Surrogate-model predictions

3C-SiC (F-43m), first-neighbour pair formed by B on the C sublattice and an extra Be atom between lattice sites
functional: surrogate HSE06
charge-neutral pair binding energy: 3.31 eV

monoclinic HfO2 (P21/c), interstitial Mn beside Mg replacing a Hf atom
functional: ML-estimated HSE06
remark: shallow levels aren't counted
+3/+2 charge-state transition energy above the VBM: 0.99 eV